Surrogate-model predictions

ML-r2SCAN+rVV10 predicts that PtTe(0001) grown on Nb3Se4(11-20) has an ideal work of separation of 0.4 J/m².

ML-r2SCAN+rVV10 gives PrMg2(110) grown on Co2Si(101) an ideal work of separation of 3.44 J/m².

ML-r2SCAN+rVV10 predicts that ZrSiSe(001) grown on NbGa3(001) has an ideal work of separation of 1.53 J/m².

ML-r2SCAN+rVV10 predicts that Hf3Ge(100) grown on V3Sn(100) has an ideal work of separation of 3.86 J/m².